Surrogate-model predictions

Cmcm LaRh(010) on C2/c ZrMo2O8(001)
functional: estimated r²SCAN+rVV10
remark: this method failed a lab check: work of separation
work of interfacial separation: 1.8 J/m2

CuAu (001) [P4/mmm] grown on AgScO2 (01-12) [R-3m]
functional: estimated r²SCAN+rVV10
remark: this method failed a lab check: work of separation
work of interfacial separation: 1.73 J/m2

Zr2InN (0001) [P63/mmc] grown on Ti2InN (0001) [P63/mmc]
functional: estimated r²SCAN+rVV10
work of interfacial separation: 4.02 J/m2

Pt5Se4 (001) [P21/c] grown on LaAlO3 (11-20) [R-3c]
functional: estimated r²SCAN+rVV10
remark: this method failed a lab check: work of separation
work of interfacial separation: 0.76 J/m2

MnAl (001) [P4/mmm] grown on LiCoO2 (0001) [R-3m]
functional: estimated r²SCAN+rVV10
remark: this method failed a lab check: work of separation
work of interfacial separation: 1.48 J/m2

CuAl (001) [C2/m] grown on YB4 (100) [P4/mbm]
functional: estimated r²SCAN+rVV10
work of interfacial separation: 2.58 J/m2

Cmcm ZrSi2(010) on P4/mbm YB4(001)
functional: estimated r²SCAN+rVV10
work of interfacial separation: 4.63 J/m2

Im-3m Ta(110) on P31c Si3N4(10-10)
functional: estimated r²SCAN+rVV10
remark: this method failed a lab check: work of separation
work of interfacial separation: 3.99 J/m2

Ima2 Sr2In2O5(100) on P4/nmm BaHfN2(001)
functional: estimated r²SCAN+rVV10
work of interfacial separation: 1.89 J/m2

Pd (100) [Fm-3m] grown on Li3Sb (110) [Fm-3m]
functional: estimated r²SCAN+rVV10
remark: this method failed a lab check: work of separation
work of interfacial separation: 2.62 J/m2

SiC (110) [F-43m] grown on Ba2PbO4 (001) [I4/mmm]
functional: estimated r²SCAN+rVV10
work of interfacial separation: 2.69 J/m2

CrB (010) [Cmcm] grown on Pb2O3 (10-1) [P21/c]
functional: estimated r²SCAN+rVV10
remark: this method failed a lab check: work of separation
work of interfacial separation: 3.65 J/m2

CsCl (110) [Pm-3m] grown on LaTaO4 (100) [P21/c]
functional: estimated r²SCAN+rVV10
work of interfacial separation: 0.9 J/m2

P63/mmc Pm(0001) on Cc Cu2SiS3(010)
functional: estimated r²SCAN+rVV10
remark: this method failed a lab check: work of separation
work of interfacial separation: 2.26 J/m2

MoS2 (0001) [R3m] grown on Li3P (0001) [P63/mmc]
functional: estimated r²SCAN+rVV10
work of interfacial separation: 0.38 J/m2

PtTe (0001) [R-3m] grown on TiGe2 (111) [Fddd]
functional: estimated r²SCAN+rVV10
work of interfacial separation: 0.67 J/m2

Sc (0001)–Si-terminated CoSi (111) interface
functional: estimated r²SCAN+rVV10
remark: this method has passed no lab check, and failed one on pairs that react
work of separation (WoS): 4.03 J/m2

Ca(001) on NbO(110) (niobium monoxide structure)
functional: estimated r²SCAN+rVV10
remark: this method has passed no lab check, and failed one on pairs that react
work of separation (WoS): 2.02 J/m2

SrTiO3 (100) [Pm-3m] grown on MgIn2S4 (100) [Fd-3m]
functional: estimated r²SCAN+rVV10
work of interfacial separation: 0.63 J/m2

Be (0001)–WO3 (−101) interface
functional: estimated r²SCAN+rVV10
remark: this method failed a lab check: a work of adhesion's change between two substrates
work of separation (WoS): 1.25 J/m2

V3Si (100) [Pm-3n] grown on Nb3S4 (11-20) [P63/m]
functional: estimated r²SCAN+rVV10
work of interfacial separation: 2.22 J/m2

CuI (10-10) [P63mc] grown on SrF2 (111) [Fm-3m]
functional: estimated r²SCAN+rVV10
work of interfacial separation: 0.28 J/m2

I4/m Hf5Te4(110) on P-6m2 WN(0001)
functional: estimated r²SCAN+rVV10
work of interfacial separation: 3.14 J/m2

MgO2H2 (0001) [P-3m1] grown on SnTe (100) [Fm-3m]
functional: estimated r²SCAN+rVV10
work of interfacial separation: 0.23 J/m2

Er (10-11) [P63/mmc] grown on ZrO2 (111) [Fm-3m]
functional: estimated r²SCAN+rVV10
remark: this method failed a lab check: work of separation
work of interfacial separation: 2.23 J/m2

Fm-3m PbS(100) on P213 RuSi(100)
functional: estimated r²SCAN+rVV10
work of interfacial separation: 1.36 J/m2

Cu2GeTe3 (121) [Imm2] grown on YScO3 (110) [Pnma]
functional: estimated r²SCAN+rVV10
remark: this method failed a lab check: work of separation
work of interfacial separation: 0.86 J/m2

ZrRu (110) [Pm-3m] grown on Ca3PN (100) [Pm-3m]
functional: estimated r²SCAN+rVV10
remark: this method failed a lab check: work of separation
work of interfacial separation: 2.13 J/m2

Nb2C (100) [Pnma] grown on TmAu (110) [Pm-3m]
functional: estimated r²SCAN+rVV10
work of interfacial separation: 3.17 J/m2

Fe3Al (110) [Fm-3m] grown on LuPd (110) [Pm-3m]
functional: estimated r²SCAN+rVV10
work of interfacial separation: 2.88 J/m2

CaNb2O4 (010) [Pbcm] grown on CuAlS2 (101) [I-42d]
functional: estimated r²SCAN+rVV10
work of interfacial separation: 0.95 J/m2

MgB2 (10-11) [P6/mmm] grown on RbLaSe2 (10-14) [R-3m]
functional: estimated r²SCAN+rVV10
remark: this method failed a lab check: work of separation
work of interfacial separation: 0.88 J/m2